Read every value below as a machine-learned estimate of what the stated method would give, not as a calculation or measurement. Some random noise has been added.

With the surrogate HSE06 functional, the binding energy of the complex for neutral pair from neutral constituents (energy released on pairing) for H incorporated on the Te sublattice adjacent to Ni incorporated on the Zn sublattice in ZnTe works out to about 1.5 eV.
Result for a substitutional As impurity at the Te site neighboring a substitutional C impurity at the Zn site in cubic ZnTe, surrogate HSE06 level, association energy for neutral pair from neutral constituents (> 0 is attractive): 2.21 eV.
When the VGe₂/Si(110) heterointerface hosting Mg substituting for Si (remark: an idealized interface) is treated with surrogate r²SCAN, the bulk-to-interface segregation energy is -2.39 eV.
For the binding energy (positive if they attract) (between neutral defects) for Nb in an interstitial position complexed with Bi incorporated on the O sublattice (Nb(i)–Bi(O)) in cuprite (red copper oxide), the surrogate HSE06 value is 1.3 eV.
